Machine-learning estimates, not calculations

At the ML-predicted r²SCAN+rVV10 level, Fm-3m TbTe(100) on P-3m1 MgCl2(0001) (remark: this method failed a lab check: work of separation) shows an interface separation energy of 0.32 J/m².
At the ML-predicted r²SCAN+rVV10 level, I4/mcm Hf2Ge(211)/Im-3m chromium(110) shows an interface separation energy of 3.37 J/m².
According to ML-predicted r²SCAN+rVV10, Pm-3m LuPd(110) on I4/mcm TiSb2(112) has an interface separation energy of 2.16 J/m².
At the ML-predicted r²SCAN+rVV10 level, I4/mmm MoSi2(001) on R-3m CaCN2(11-20) (remark: this method failed a lab check: work of separation) shows an interface separation energy of 1.09 J/m².